Please note that all values here are machine-learned estimates of the indicated method's results, not actual calculations or measurements. Some random noise has been added.

The surrogate HSE06 functional places the binding energy Eb for neutral defects (positive = bound) for substitutional ruthenium neighboring zinc at an interstitial site (Ru_Ge–Zn_i) in Ge at 1.7 eV.
Q: What is the surrogate HSE06 binding energy (positive if they attract) (between neutral defects) for interstitial Pd next to interstitial Ta in diamond cubic Si (Fd-3m)? A: 1.1 eV.
Applied to the Cd–Mo complex (Cd_Si–Moᵢ) in elemental silicon, surrogate HSE06 gives the pair binding energy (neutral defects, > 0 is attractive) as about 2.2 eV.
The table lists the surrogate HSE06 incremental interstitial binding energy for an interstitial vanadium atom bound to a complex of one vacancy and four Ge on adjoining lattice sites in diamond cubic elemental silicon (Fd-3m, No. 227) (remark: all defects neutral) as 2.9 eV.
Surrogate HSE06 association energy (energy cost of separating the pair) for neutral pair from neutral constituents for interstitial N next to interstitial W in diamond cubic Si (Fd-3m): 1.86 eV.
The interstitial trapping energy (energy before capture minus energy after, neutral charge states throughout) that surrogate HSE06 assigns to a vacancy whose nearest neighbours include two P in Si-I with the Cr_i defect attached is 3.0 eV.
Going by surrogate HSE06, the total neutral-cluster binding energy for the dopant-decorated vacancy SeZn2V in Ge should be about 4.0 eV.
The surrogate HSE06 result for the binding energy (positive if they attract) (between neutral defects) of interstitial aluminum adjacent to interstitial sodium (Alᵢ–Naᵢ) in diamond-cubic Ge is about 1.2 eV.
Using surrogate HSE06, we find that the overall binding energy for the dopant-decorated vacancy Te2Ga2V in diamond cubic Si (Fd-3m) (remark: all defects neutral) is 8.4 eV.
Question: For the (N_Si–Na_i) defect complex in diamond cubic Si, what is the association energy (positive = bound) for neutral pair from neutral constituents in surrogate HSE06? Answer: 1.4 eV.
Going by surrogate HSE06, the association energy (neutral pair from neutral constituents, > 0 is attractive) for a pair made of a substitutional sodium impurity at the germanium site and a substitutional vanadium impurity at the germanium site in zincblende Si0.5Ge0.5 (F-43m, modeled as an ordered alloy) should be 1.8 eV.
With the surrogate HSE06 functional, the trap binding energy (last interstitial only, all species neutral, positive if trapped) for the complex formed when an interstitial cobalt atom joins a vacant site bordered by one As in substitutional positions in diamond cubic Si works out to 4.0 eV.
We consider the vacancy-dopant cluster Se3V in α-germanium with the molybdenum interstitial attached, for which the surrogate HSE06 trapping energy (energy released when the neutral cluster binds one more neutral interstitial) is 1.7 eV.
Surrogate HSE06 | the Na_i–Re_Si center in Si | E_b (neutral pair from neutral constituents, isolated defects minus complex) | 1.6 eV
In the case of diamond-cubic Ge (Fd-3m) containing interstitial nickel attached to a vacancy decorated with one B on adjacent substitutional sites, the sequential binding energy (energy with which the preformed neutral cluster holds one further neutral interstitial) from surrogate HSE06 is 3.5 eV.
Within surrogate HSE06, the binding energy Eb (energy released on pairing) for neutral defects for Ag on Ge's site next to interstitial N in diamond-cubic Ge (Fd-3m) comes to about 1.1 eV.
Next is the Fe_i-S_i complex in α-germanium, where surrogate HSE06 puts the complex binding energy (energy released on pairing) for neutral defects at 1.3 eV.
For a defect pair of B in an interstitial position and Nb in an interstitial position in diamond-cubic Ge, the binding energy of the complex for neutral pair from neutral constituents (positive means attraction) expected from surrogate HSE06 is 1.8 eV.
